Surrogate-model predictions for known or invented materials (not simulated directly)

When Fe<sub>2</sub>Ti<sub>2</sub>O<sub>7</sub> (P4<sub>1</sub>2<sub>1</sub>2, no. 92) is calculated with ML-r2SCANh, the high-frequency dielectric constant is 5.62.
We ran ML-hybrid DFT (HSE06) on Ac8Cr3MoO24 (I-42m) and found that its high-frequency dielectric constant is 3.65.
When ordered Mg<sub>0.5</sub>Zn<sub>0.5</sub>Se (Pmc2<sub>1</sub>, no. 26) is calculated with ML-r2SCAN and r2SCAN+rVV10, the high-frequency dielectric constant is 5.12.
When PbGa<sub>2</sub>I<sub>6</sub> (R3, no. 146) is calculated with ML-DFT (r2SCAN), the clamped-ion permittivity ε<sub>∞</sub> computed with the r2SCAN functional is 4.83.
When Yb<sub>2</sub>Sc<sub>2</sub>Si<sub>3</sub>S<sub>8</sub> (Pnma, no. 62) is calculated with ML-r2SCANh, the high-frequency dielectric constant is 7.77.
When Sr4Ca2Be3As6 (Pmc21) is calculated with ML-DFT (r2SCAN), the clamped-ion permittivity ε<sub>∞</sub> computed with the r2SCAN functional is 8.4.
When cubic Rb2NaAlCl6 (Fm-3m) is calculated with ML-DFT (r2SCAN), the high-frequency dielectric constant is 2.62.
We ran ML-hybrid DFT (HSE06) on Rb<sub>4</sub>Zn<sub>3</sub>RhSF<sub>11</sub> (P-1, no. 2) and found that its high-frequency dielectric constant is 2.46.
When CsNa<sub>2</sub>AuS<sub>2</sub> (Pnnm, no. 58) is calculated with ML-DFT (r2SCAN), the clamped-ion permittivity ε<sub>∞</sub> computed with the r2SCAN functional is 3.82.
When AlMoO2(OH)2 (P21) is calculated with ML-hybrid DFT (HSE06), the high-frequency dielectric constant is 3.93.
We ran ML-DFT (r2SCAN) on KAlGeO<sub>4</sub> (P6<sub>3</sub>, no. 173) and found that its clamped-ion permittivity ε<sub>∞</sub> computed with the r2SCAN functional is 2.53.
When C<sub>16</sub>H<sub>10</sub>ClNO<sub>2</sub> (Pbca, no. 61) is calculated with ML-HSE06, on the structure from r2SCAN, the high-frequency dielectric constant is 3.09.